Approximate values: calculated results with some random noise added.

The table lists the approximate HSE06 hybrid DFT association energy (isolated defects minus complex) for EF at midgap for the F-Si pair (F_i–Si_Hf) in monoclinic HfO2 (P21/c, no. 14) (remark: Si_Hf–F_i can rearrange into a lower defect; F_i can rearrange into a lower defect) as about 0.62 eV.
Within approximate HSE06 hybrid DFT, the association energy (isolated defects minus complex) for Si_Hf⁰ + V_Hf⁻¹ -> (Si_Hf-V_Hf)⁻¹ for Si on Hf's site next to a vacancy of Hf in HfZrO4 (Pc, an ordered alloy) (remark: the host may rearrange around Si_Hf–v_Hf(-1); the host may rearrange around v_Hf(-1); v_Hf can rearrange into a lower defect) comes to about 0.62 eV.
If approximate r2SCAN meta-GGA is used for the B-B pair (B_Si–B_Si) in 4H-SiC (P63mc, no. 186), the resulting association energy (isolated defects minus complex) for B_Si⁻¹ + B_Si⁻¹ -> (B_Si-B_Si)⁻² is -0.56 eV.
The short answer is that the approximate r2SCAN meta-GGA association energy (isolated defects minus complex) for Ge_Si⁰ + Fe_i⁰ -> (Ge_Si-Fe_i)⁰ for Ge on Si's site next to interstitial Fe in diamond cubic Si (Fd-3m) is -0.4 eV.
Question: For Ga on Zr's site next to Si on Zr's site in monoclinic ZrO2 (P21/c) (remark: some electrons of Ga_Zr–Si_Zr(-3) may be the host's own; the host may rearrange around Ga_Zr–Si_Zr(-3); some electrons of Si_Zr(-2) may be the host's own), what is the association energy (isolated defects minus complex) for Ga_Zr⁻¹ + Si_Zr⁻² -> (Ga_Zr-Si_Zr)⁻³ in approximate HSE06 hybrid DFT? Answer: 0.1 eV.
Question: For the F-Al pair (F_O–Al_Ge) in α-quartz GeO2 (P3121, no. 152), what is the association energy (isolated defects minus complex) for EF at midgap in approximate HSE06 hybrid DFT? Answer: 1.55 eV.
Here the association energy (isolated defects minus complex) for EF at midgap for the N-C pair (N_O–C_O) in HfZrO4 (Pc, no. 7, ordered arrangement of the alloy atoms) (remark: the host may rearrange around C_O(+4); a level of C_O–N_O may be missing) is given by approximate HSE06 hybrid DFT as 2.32 eV.
The approximate r2SCAN meta-GGA data give the association energy (isolated defects minus complex) for V_Ca⁻¹ + V_Ca⁰ -> (V_Ca-V_Ca)⁻¹ for a vacancy of Ca next to a vacancy of Ca in CaF2 (Fm-3m) (remark: the host may rearrange around v_Ca–v_Ca(-1); the host may rearrange around v_Ca(0)) as 0.97 eV.
In this work, the association energy (isolated defects minus complex) for B_Si⁻¹ + V_Si⁻³ -> (B_Si-V_Si)⁻⁴ for the vacancy-B pair (V_Si–B_Si) in 4H-SiC (remark: B_Si–v_Si(-4) may not be converged; B_Si–v_Si can rearrange into a lower defect; v_Si can rearrange into a lower defect) at the approximate HSE06 hybrid DFT level is about -0.8 eV.
